Machine-learning estimates, not calculations

Compound	Space group	System	Method	Remark	Result
LiTaO3	R3c	S interstitial, q = 0, rhombohedral	estimated r2SCAN	-	energy barrier for diffusion (excluding formation) 0.78 eV
baddeleyite (ZrO2)	-	1NN complex of C occupying one Zr site with interstitial Zr	ML-estimated HSE06	shallow levels aren't counted	position of the +2/0 level above the VBM 3.51 eV
4H-silicon carbide	-	Se-on-C substitution adjacent to a vanadium interstitial	estimated HSE06	shallow levels aren't counted	E(2+/3+) - E_VBM 1.19 eV
zinc-blende ZnS	F-43m	first-neighbour pair formed by the Y_Zn substitutional defect and a single C atom replacing Zn	estimated HSE06	-	equilibrium binding energy at the conduction band's bottom 1.19 eV
anatase TiO2	-	Ag_Ti-Be_i pair	surrogate HSE06	-	pair binding energy for a Fermi level at the conduction band's bottom 0.99 eV
BeO	P63mc	interstitial chromium diffusion, wurtzite, charge +1	ML-predicted r2SCAN	-	long-range migration barrier 1.47 eV
monoclinic HfO2	-	Cu at an interstitial site immediately neighbouring one Cu atom in an interstitial position	ML-estimated HSE06	shallow levels aren't counted	ε(+2/0) − E_V 4.41 eV
β-Si3N4	-	N on the Si site next to P replacing a N atom	ML-predicted HSE06	-	binding energy in the neutral charge state 2.87 eV
zinc-blende CdTe	-	Ge on Cd's site next to I on Te's site	ML-predicted HSE06	-	energy lowering upon pairing, Ge_Cd(+2) + I_Te(+1) → Ge_Cd–I_Te(+3) -0.77 eV
rock-salt MgO	-	C in place of one Mg atom paired with P in place of one O atom	ML-predicted HSE06	shallow levels aren't counted	position of the -1/-3 level above the VBM 6.09 eV
cuprite Cu2O	-	substitutional Li on the Cu sublattice next to substitutional Na on the Cu sublattice	ML-HSE06	-	binding energy (positive if they attract) (Li_Cu(0) + Na_Cu(0) → Li_Cu–Na_Cu(0)) 0.06 eV
BN	-	Ca_int in the +2 charge state, zinc-blende	ML-estimated r2SCAN	-	migration barrier 1.96 eV